Estimates from a network trained on simulations for real and hypothetical materials.

We ran ML-r2SCAN with HSE06 band edges on V_Sb in Bi3SbS6 (C2/m, monoclinic) (in the growth that favours it most) (remark: further charges may be stable) and found that its ΔHf (EF = E_VBM + Eg/2) is 0.90 eV. When Fe_In in In2GeSe (I-42d, tetragonal) (in the growth that favours it most) is calculated with ML-r2SCAN+rVV10 with HSE06 band edges (remark: further charges may be stable), the ΔHf (EF = E_VBM + Eg/2) is 1.74 eV. We ran ML-r2SCAN with HSE06 band edges on Na_Li in U2Li2Na2Se3S3 (C2/m, monoclinic) (in the growth that favours it most) (remark: further charges may be stable) and found that its ΔHf (EF = E_VBM + Eg/2) is 0.17 eV. We ran an ML model of the study of a defect (r2SCAN, against HSE06's band edges) on O_As in BeMgLaLi3Ge2As6 (Pc, monoclinic) (remark: further charges may be stable) and found that its ΔHf of the defect at EF = E_VBM + Eg/2 in its most favorable growth limit is 2.43 eV. When Li_i in LiRbTe (Pnma, orthorhombic) (in the growth that favours it most) is calculated with ML-r2SCAN+rVV10 with HSE06 band edges (remark: further charges may be stable), the ΔHf (EF = E_VBM + Eg/2) is 0.43 eV. When Al_Mg in ordered Mg0.75Zn0.25O (Cm, monoclinic) (in the growth that favours it most) is calculated with ML-r2SCAN with HSE06 band edges (remark: further charges may be stable), the ΔHf (EF = E_VBM + Eg/2) is -0.96 eV. We ran ML-r2SCAN with HSE06 band edges on Sc_Sr in Sc2SrSi2O8 (C2/c, monoclinic) (in the growth that favours it most) (remark: further charges may be stable) and found that its ΔHf (EF = E_VBM + Eg/2) is 0.58 eV. We ran an ML model of the study of a defect (r2SCAN+rVV10, against HSE06's band edges) on F_Se in CdMg2SeS2 (Cmc21, orthorhombic) (remark: further charges may be stable) and found that its ΔHf of the defect at EF = E_VBM + Eg/2 in its most favorable growth limit is 1.11 eV. When Y on Ba's site in BaAl2O(BO3)2 (R32) (in the growth that favours it most) is calculated with ML-r2SCAN with HSE06 band edges (remark: further charges may be stable), the ΔHf (EF = E_VBM + Eg/2) is 1.34 eV. When Te vacancy in Bi2Te2S (R-3m) (in the growth that favours it most) is calculated with ML-r2SCAN+rVV10 with HSE06 band edges (remark: further charges may be stable), the ΔHf (EF = E_VBM + Eg/2) is 0.90 eV. When V_Gd in Gd2Ba6Te3O18 (Immm, orthorhombic) (in the growth that favours it most) is calculated with ML-r2SCAN with HSE06 band edges (remark: further charges may be stable), the ΔHf (EF = E_VBM + Eg/2) is 1.01 eV. We ran ML-r2SCAN with HSE06 band edges on Al on Zn's site in BaLa2ZnO5 (I4/mcm) (in the growth that favours it most) (remark: further charges may be stable) and found that its ΔHf (EF = E_VBM + Eg/2) is -0.39 eV. When V_Ag in Ag12Na6As4S19 (P-1, triclinic) (in the growth that favours it most) is calculated with ML-r2SCAN with HSE06 band edges (remark: further charges may be stable), the ΔHf (EF = E_VBM + Eg/2) is 0.08 eV. When P_Ga in ordered Ga0.5Al0.5P (R3m, rhombohedral) (in the growth that favours it most) is calculated with ML-r2SCAN+rVV10 with HSE06 band edges (remark: further charges may be stable), the ΔHf (EF = E_VBM + Eg/2) is 1.83 eV. When C on As's site in Ba3TaAs3O (Pnma) is calculated with an ML model of the study of a defect (r2SCAN+rVV10, against HSE06's band edges, with one trapped carrier's self-interaction removed) (remark: further charges may be stable), the ΔHf of the defect at EF = E_VBM + Eg/2 in its most favorable growth limit is 2.50 eV. When erbium incorporated on the indium sublattice in ordered In0.75Al0.25As (I-42m) (at the chemical potential limit most favorable to the defect) is calculated with ML-r2SCAN+rVV10 with HSE06 band edges (remark: further charges may be stable), the ΔHf (EF = E_VBM + Eg/2) is 1.62 eV. We ran ML-r2SCAN with HSE06 band edges on interstitial F in LiPF6 (R-3) (in the growth that favours it most) (remark: further charges may be stable) and found that its ΔHf (EF = E_VBM + Eg/2) is 1.69 eV. When H_i in InAgTeSe (Cc, monoclinic) (in the growth that favours it most) is calculated with ML-r2SCAN+rVV10 with HSE06 band edges (remark: further charges may be stable), the ΔHf (EF = E_VBM + Eg/2) is 1.44 eV. We ran ML-r2SCAN with HSE06 band edges on C_N in MgSrP3O2N5 (P21/c, monoclinic) (in the growth that favours it most) (remark: further charges may be stable) and found that its ΔHf (EF = E_VBM + Eg/2) is 1.69 eV. We ran ML-r2SCAN with HSE06 band edges on O_S in SiS2 (P21/c, monoclinic) (in the growth that favours it most) (remark: further charges may be stable) and found that its ΔHf (EF = E_VBM + Eg/2) is 0.53 eV. When Ho on Ga's site in GaAlO3 (R32) (in the growth that favours it most) is calculated with ML-r2SCAN with HSE06 band edges (remark: further charges may be stable), the ΔHf (EF = E_VBM + Eg/2) is 2.16 eV. We ran an ML model of the study of a defect (r2SCAN, against HSE06's band edges) on Mo_Ga in Ga6Sr5O14 (P21/c, monoclinic) (remark: further charges may be stable) and found that its ΔHf of the defect at EF = E_VBM + Eg/2 in its most favorable growth limit is 0.14 eV. When Sb_Se in PbLa2O2Se2 (P-4m2, tetragonal) is calculated with an ML model of the study of a defect (r2SCAN, against HSE06's band edges) (remark: further charges may be stable), the ΔHf of the defect at EF = E_VBM + Eg/2 in its most favorable growth limit is 0.83 eV. We ran an ML model of the study of a defect (r2SCAN, against HSE06's band edges) on N_i in ordered Hf0.25Zr0.75O2 (P1, triclinic) (remark: further charges may be stable) and found that its ΔHf of the defect at EF = E_VBM + Eg/2 in its most favorable growth limit is 5.30 eV.